Surrogate-model predictions

Compound & Symmetry & System & Functional & Remark & Result \\
\hline
zinc-blende GaAs & - & niobium interstitial migration, +1 charge state & estimated DFT-r2SCAN & - & migration barrier 1.43 eV \\
HfZrO4 & Pc & Cd on Zr's site next to Ti on Hf's site, an ordered alloy & surrogate DFT-HSE06 & - & complex binding energy (energy released on pairing) for (Cd$_{Zr}$–Ti$_{Hf}$)$^{0}$ formed from Cd$_{Zr}^{0}$ + Ti$_{Hf}^{0}$ 0.39 eV \\
2H-WSe$_{2}$ & - & sulfur-vacancy pair (S$_{Se}$–V$_{W}$) & surrogate DFT-HSE06 & - & complex binding energy (energy released on pairing) for neutral defects 0.35 eV \\
anatase (TiO$_{2}$) & - & boron-zirconium pair (B$_{Ti}$–Zr$_{Ti}$) & ML-DFT-HSE06 & - & complex binding energy (energy released on pairing) for neutral defects 0.12 eV \\
bixbyite Y$_{2}$O$_{3}$ & - & indium-sulfur pair (In$_{Y}$–S$_{O}$) & ML-estimated DFT-HSE06 & - & complex binding energy (energy released on pairing) for (In$_{Y}$–S$_{O}$)$^{0}$ formed from In$_{Y}^{0}$ + S$_{O}^{0}$ 0.77 eV \\
monoclinic HfO2 & P21/c & Si on Hf's site next to interstitial Cr & ML-DFT-HSE06 & - & complex binding energy (energy released on pairing) for (Si$_{Hf}$–Cr$_{i}$)$^{4+}$ formed from Si$_{Hf}^{0}$ + Cr$_{i}^{4+}$ 1.79 eV \\
α-Al$_{2}$O$_{3}$ & #167 & indium-zinc pair (In$_{Al}$–Zn$_{Al}$) & surrogate DFT-HSE06 & shallow levels aren't counted & charge-state transition level (-/3-) referenced to the VBM 8.08 eV \\
zinc-blende CdTe & - & indium interstitial migration, +1 charge state & ML-DFT-HSE06 & - & migration barrier 0.89 eV \\
monoclinic Ga$_{2}$O$_{3}$ & - & defect pair of a titanium atom occupying a gallium lattice site and a vanadium interstitial & surrogate DFT-HSE06 & - & complex binding energy (energy released on pairing) for neutral defects 0.27 eV \\
cubic BAs & - & arsenic-yttrium pair (As$_{B}$–Y$_{B}$) & surrogate DFT-HSE06 & - & complex binding energy (energy released on pairing) for neutral defects 0.09 eV \\
A-type La$_{2}$O$_{3}$ & - & fluorine-sulfur pair (F$_{O}$–S$_{O}$) & ML-predicted DFT-HSE06 & - & complex binding energy (energy released on pairing) for (F$_{O}$–S$_{O}$)$^{-}$ formed from F$_{O}^{-}$ + S$_{O}^{0}$ 0.43 eV \\
cubic diamond (C) & - & germanium-iron pair (Ge$_{C}$–Fe$_{i}$) & estimated DFT-HSE06 & - & complex binding energy (energy released on pairing) for E$_{F}$ at midgap 0.05 eV \\
4H-SiC & - & fluorine-chromium pair (F$_{C}$–Cr$_{i}$) & estimated DFT-HSE06 & shallow levels aren't counted & charge-state transition level (0/-) referenced to the VBM 2.83 eV \\
rutile GeO$_{2}$ & #136 & beryllium-tin pair (Be$_{Ge}$–Sn$_{Ge}$) & ML-estimated DFT-HSE06 & - & complex binding energy (energy released on pairing) for neutral defects 0.29 eV \\
BN & F-43m & interstitial Ni next to interstitial O & surrogate DFT-HSE06 & - & complex binding energy (energy released on pairing) for (Ni$_{i}$–O$_{i}$)$^{-}$ formed from Ni$_{i}^{0}$ + O$_{i}^{-}$ 2.1 eV \\
wurtzite GaN & #186 & tantalum-tungsten pair (Ta$_{Ga}$–W$_{Ga}$) & surrogate DFT-HSE06 & - & complex binding energy (energy released on pairing) for E$_{F}$ at midgap -0.94 eV \\
baddeleyite (ZrO$_{2}$) & - & chromium-hydrogen pair (Cr$_{i}$–H$_{i}$) & ML-estimated DFT-HSE06 & - & complex binding energy (energy released on pairing) for (Cr$_{i}$–H$_{i}$)$^{-}$ formed from Cr$_{i}^{0}$ + H$_{i}^{-}$ 0.52 eV \\
CuAu-I ordered In$_{0.5}$Ga$_{0.5}$As & #115 & cobalt-chromium pair (Co$_{i}$–Cr$_{i}$), chemically ordered alloy & ML-predicted DFT-HSE06 & - & complex binding energy (energy released on pairing) for (Co$_{i}$–Cr$_{i}$)$^{2+}$ formed from Co$_{i}^{+}$ + Cr$_{i}^{+}$ -0.05 eV \\
wurtzite ZnO & #186 & copper-germanium pair (Cu$_{Zn}$–Ge$_{Zn}$) & estimated DFT-HSE06 & shallow levels aren't counted & charge-state transition level (2+/+) under the CBM 0.64 eV \\
cuprite (Cu$_{2}$O) & - & sodium-hydrogen pair (Na$_{Cu}$–H$_{i}$) & estimated DFT-HSE06 & - & complex binding energy (energy released on pairing) for neutral defects 0.19 eV \\
zinc-blende SiGe & F-43m & Ga on Si's site next to interstitial N, an ordered alloy & ML-predicted DFT-HSE06 & - & complex binding energy (energy released on pairing) for (Ga$_{Si}$–N$_{i}$)$^{0}$ formed from Ga$_{Si}^{-}$ + N$_{i}^{+}$ 0.55 eV \\
rock-salt MgO & - & iron–vacancy pair moving on the magnesium sublattice, -1 charge state & ML-predicted DFT-r2SCAN & - & migration barrier 2.19 eV \\
ZnGaInO$_{4}$ & #10 & boron-strontium pair (B$_{Ga}$–Sr$_{Ga}$), chemically ordered alloy & ML-estimated DFT-HSE06 & - & complex binding energy (energy released on pairing) for (B$_{Ga}$–Sr$_{Ga}$)$^{+}$ formed from B$_{Ga}^{0}$ + Sr$_{Ga}^{+}$ 1 eV \\
tetragonal rutile SnO$_{2}$ & - & tellurium-titanium pair (Te$_{O}$–Ti$_{Sn}$) & estimated DFT-HSE06 & - & complex binding energy (energy released on pairing) for E$_{F}$ at the CBM 0.47 eV \\
ZnTe & #216 & sulfur-cobalt pair (S$_{Te}$–Co$_{i}$) & estimated DFT-HSE06 & shallow levels aren't counted & charge-state transition level (0/-) referenced to the VBM 2.11 eV \\
zinc-blende ZnSe & - & iron–vacancy pair moving on the zinc sublattice, -2 charge state & ML-predicted DFT-HSE06 & - & migration barrier 1.31 eV \\
fcc Au & - & molybdenum–vacancy pair moving on the gold sublattice & ML-estimated DFT-r2SCAN & - & migration barrier 0.55 eV \\
wurtzite AlN & - & beryllium-hydrogen pair (Be$_{i}$–H$_{i}$) & estimated DFT-HSE06 & - & complex binding energy (energy released on pairing) for neutral defects 2.22 eV \\
zinc-blende InP & F-43m & B on In's site next to Sb on In's site & ML-estimated DFT-HSE06 & shallow levels aren't counted & charge-state transition level (2+/+) referenced to the VBM 0.78 eV \\
alpha-quartz SiO$_{2}$ & - & scandium-tellurium pair (Sc$_{Si}$–Te$_{O}$) & ML-DFT-HSE06 & shallow levels aren't counted & charge-state transition level (4+/3+) referenced to the VBM 0.15 eV \\
bixbyite In2O3 & Ia-3 & vacancy of In next to interstitial O & ML-predicted DFT-HSE06 & shallow levels aren't counted & charge-state transition level (-/3-) referenced to the VBM 2.53 eV \\
alpha-SnO & - & lanthanum-potassium pair (La$_{Sn}$–K$_{i}$) & surrogate DFT-HSE06 & - & complex binding energy (energy released on pairing) for (La$_{Sn}$–K$_{i}$)$^{0}$ formed from La$_{Sn}^{-}$ + K$_{i}^{+}$ 0.38 eV \\